Q: What does ML-r2SCAN+rVV10 give for non-crystalline SiCNH (atomic ratio Si:C:N:H = 52:10:29:9, density 2.350 g/cm³) (remark: a learned potential made the glass)?
A: The Young's modulus is 144 GPa.